## La2Zr4CoRh (Amm2)
ML-r2SCAN meta-GGA results
fractional change in magnetic moment per fractional change in volume: 5.53

## Mn7Ge4 (P-6m2)
ML-r2SCAN meta-GGA results
fractional change in magnetic moment per fractional change in volume: 0.77

## Zn2CuGeS4 (I-4)
ML-r2SCAN meta-GGA results
fractional change in magnetic moment per fractional change in volume: 0.78

## vanadium diantimonide (C2/m)
ML-r²SCAN+rVV10 results
fractional change in magnetic moment per fractional change in volume: 6.27

## ZnV2S6 (P-3m1)
ML-r²SCAN+rVV10 results
fractional change in magnetic moment per fractional change in volume: 0.90

## Fe2RhMg3 (Cmmm)
ML-r2SCAN meta-GGA results
fractional change in magnetic moment per fractional change in volume: 0.54

## Rh3VTe6 (R-3)
ML-r²SCAN+rVV10 results
fractional change in magnetic moment per fractional change in volume: 0.89

## ReMnGe2 (P21/m)
ML-r2SCAN meta-GGA results
fractional change in magnetic moment per fractional change in volume: 1.20